Estimates, from a fitted model

# ML-estimated bulk modulus [GPa]; ML-estimated Young's modulus [GPa]; ML-estimated shear modulus [GPa]
EuY2S4, 72 90 34.5
Na2Mn2V4O13, 65 79 32.0
InSiTe, 33 49 19.9
RbOs3.88Co0.12Sb12, 100 120 49.6
Si0.88Sn0.12, 90 130 54
Ca3Ge7S3O4, 50 67 26.5
In0.96Al0.04N, 130 150 60
NbCu, 160 160 57